Approximate values: calculated results with some random noise added.

The predicted three-dimensional migration energy for Cr migration by the interstitial mechanism in BeO (P63mc, wurtzite, charge 0, unpaired electrons: 4), using approximate hybrid DFT (HSE06), is 2.19 eV.
In approximate HSE06 + SOC, the electron barrier height shift associated with Ga substituting for Ge in plane 4 (site 4, 2 Ge and 2 Si neighbors) at the a-Ti$_{0.50}$(Si,Ge)0.50/Si$_{0.5}$Ge$_{0.5}$ interface, sample 1 is 0.8 eV.
The approximate DFT (r2SCAN) number for the E$_{rel}$ of an interstitial in the GaP interior vs. the main interface site of interfacial Na_i in GaP/Si(001) (areal density 1.69 × 10¹⁴ cm⁻²) is about 0.18 eV.
The short answer is that the approximate DFT (r2SCAN) most negative segregation energy for magnesium in ruthenium at 550 K is -1.0 eV.
The segregation energy per defect obtained with approximate DFT (r2SCAN) for a Σ11(332) grain boundary in copper with sulfur replacing the host atom at the small-volume site is about -0.38 eV.
For a system consisting of a N–H defect pair (N$_\text{O}$–H$_\text{i}$) in sapphire (Al$_2$O$_3$), the approximate hybrid DFT (HSE06) metastable E$_c$ − ε(-2/-1) is 2.7 eV.
Modelling the gallium impurity occupying silicon site 1 in plane 2, surrounded by 4 Si, at an amorphous Ti$_{0.33}$Si$_{0.67}$ contact on silicon (sample 2) with approximate r2SCAN (VASP, unrelaxed), one finds that the electron barrier height shift is 0.31 eV.
Here the unrelaxed work of separation W$_{sep}$ for monolayer MoSSe (Se side down) on AuAl2(111) is given by approximate r2SCAN+rVV10 as about 0.43 J m⁻².
[approximate hybrid DFT (HSE06)] The ε(+3/+4) − E$_v$ for a vacancy–vacancy defect pair (VC–VC) in 3C-SiC is about 0.82 eV.
If approximate DFT (r2SCAN) is used for the AlN/GaN(0001) interface, the resulting conduction band lineup (AlN measured from GaN) is 1.5 eV.
Q: What is the approximate hybrid DFT (HSE06) migration energy along [0 0 1] for Mn migration by the interstitial mechanism in HfO2 (Pca21, polar orthorhombic, charge 0, unpaired electrons: 1) (remark: If the spin changes on the way, to 3 unpaired electrons, the barrier in r2SCAN could be as low as 1.61 eV; If the spin changes on the way, to 3 unpaired electrons, the barrier in HSE06 could be as low as 1.47 eV)? A: 2.68 eV.
Within the approximate DFT (r2SCAN) approximation, the ε(-3/-2) − E$_v$ for Sb on Ge's site next to a vacancy of Ge in diamond-cubic Ge (Fd-3m) takes the value 0.25 eV.
We consider C in place of Ge or Si at the interface of Si0.5Ge0.5 on Si(111) (1.95×10¹⁴ per cm²) (remark: the alloy is an ordered stand-in), for which the approximate DFT (r2SCAN) ΔE for impurity transfer (bulk Si → bulk Si$_{0.5}$Ge$_{0.5}$) is 0.0 eV.
For interfacial O_i in GaP/Si(001) (areal density 0.84 × 10¹⁴ cm⁻²), the segregation energy relative to bulk silicon at the approximate DFT (r2SCAN) level of theory is about -0.1 eV.
